Properties predicted by machine learning (not calculations)

We ran ML-r2SCAN+rVV10 with HSE06 band edges on the single-layer BiOBr/Re(0001) interface (remark: this method failed a lab check) and found that its Φ_Bn is -0.53 eV.
When the single-layer HfS2/Td-WTe2 interface is calculated with ML-r2SCAN+rVV10 with HSE06 band edges (remark: this method failed a lab check), the Φ_Bn is 0.24 eV.
We ran ML-r2SCAN+rVV10 with HSE06 band edges on the single-layer BiOBr/VSe2 interface (remark: this method failed a lab check) and found that its Φ_Bn is 0.34 eV.
We ran ML-r2SCAN+rVV10 with HSE06 band edges on the single-layer PtS2/AuIn2(111) interface (remark: this method failed a lab check) and found that its Φ_Bn is 0.81 eV.